Machine-learning estimates, not calculations

Task: estimate the surrogate DFT (r2SCAN) result for Au_i diffusion in monoclinic zirconium dioxide (space group #14) (charge state +1).
Answer: migration barrier 2.4 eV

Task: estimate the ML-predicted hybrid DFT (HSE06) result for the C-Cr pair (C_i–Cr_i) in silicon-I (remark: shallow levels aren't counted).
Answer: transition level above valence band (+1/0) 0.25 eV

Task: estimate the ML-estimated DFT (r2SCAN) result for diffusion of the Ta_Si-V_Si complex in 4H-silicon carbide (space group #186) (charge state +2).
Answer: migration barrier 4.68 eV

Task: estimate the surrogate hybrid DFT (HSE06) result for diffusion of the Si_O-V_O complex in hexagonal lanthana (space group #164) (charge state 0).
Answer: migration barrier 2.39 eV

Task: estimate the surrogate hybrid DFT (HSE06) result for the Ca-H pair (Ca_Al–H_i) in theta-aluminum oxide.
Answer: binding energy (positive if they attract) (Ca_Al(-1) + H_i(-1) → Ca_Al–H_i(-2)) -0.25 eV

Q: What does ML-predicted hybrid DFT (HSE06) give for the In-Sc pair (In_C–Sc_C) in cubic diamond (carbon)?
A: The binding energy (positive if they attract) (In_C(+1) + Sc_C(+1) → In_C–Sc_C(+2)) is 5.44 eV.

Q: What does ML-predicted hybrid DFT (HSE06) give for the Mg-Re pair (Mg_Hf–Re_Hf) in o-hafnia (space group #29) (remark: shallow levels aren't counted)?
A: The transition level above valence band (-6/-7) is 5.89 eV.

Task: estimate the ML-estimated DFT (r2SCAN) result for Mo_i diffusion in rutile germania (space group #136) (charge state +1).
Answer: migration barrier 1.59 eV